Rough figures, taken from calculations and perturbed at random.

The pair binding energy (Fermi level at the valence band maximum, energy released on pairing) that approximate HSE06 hybrid DFT assigns to Al(Si)-Si(Hf) in hafnon (hafnium silicate) (remark: Al_Si–Si_Hf can rearrange into a lower defect; the host may rearrange around Al_Si–Si_Hf(+2); the host may rearrange around Si_Hf(+2)) is 0.45 eV.
Based on approximate HSE06 (Ansatz, unrelaxed), the electron injection barrier shift for the gallium impurity occupying silicon site 1 in plane 5, surrounded by 4 Si, at an amorphous Ti0.50Si0.50 contact on silicon (sample 1) is estimated at 1.04 eV.
The value we adopt for the approximate HSE06 hybrid DFT shift in band alignment of Al0.25Ga0.75N with respect to GaN of Cl_i at the Al0.25Ga0.75N/GaN(0001) heterointerface (at a coverage of 2.85 × 10¹⁴ atoms cm⁻²) (remark: a nearly equal site gives another shift) is about 1.15 eV.
For TiAl(101) on HfSi(111) (FeB structure) (remark: this method failed its lab check), approximate r2SCAN+rVV10 gives the interfacial work of separation as about 2.78 J/m^2.
